Machine-learning estimates for materials that may not exist (not first-principles results)

We ran ML-r2SCAN on MnZn$_{2}$Cu$_{3}$Ge$_{2}$Se$_{8}$ [P$\bar{1}$] and found that its polaron-renormalized electron effective mass is 0.5 m0.
We ran ML-r2SCAN on Ag1 Al1 Mo2 O8 [No. 164] and found that its hole DOS effective mass is 20 m0.
When Sr$_{2}$GeRuO$_{6}$ [Fm$\bar{3}$m] is calculated with ML-r2SCAN, the B/G is 1.8.
When SrZr3Al4Ge8Pd4 [I-4m2] is calculated with ML-r2SCAN, the stiffness coefficient c$_{13}$ is 74 GPa.